Throughout this document, values are a machine-learned model's estimates of what the named functional would produce, not calculations or measurements. Some random noise has been added.

In this work, the pairing energy (energy released on pairing) for neutral defects for carbon on a lattice site next to the manganese interstitial in elemental silicon at the ML-DFT-HSE06 level is about 0.3 eV.
The ML-DFT-r2SCAN number for the segregation energy (final minus initial energy as the dopant leaves the semiconductor interior for the best interface site) of an interface between NbNi<sub>3</sub> and Si(001) containing an interstitial lithium atom (remark: an idealized interface) is -0.74 eV.
Checked the ML-DFT-HSE06 binding energy (positive if they attract) (between neutral defects) for Fe on Ga's site next to Mn on Ga's site in β-Ga2O3 (C2/m) and got 1.00 eV.
At the ML-r2SCAN+rVV10 level, the relaxed adhesion energy (work per area to split the interface, minimized over which surface keeps the impurity) for the Sn(100)-on-rock salt-structured NbN(001) interface carrying 7.2 carbon atoms per square nanometre (remark: this method has passed no lab check, and failed one on pairs that react) is 0.9 J m⁻².
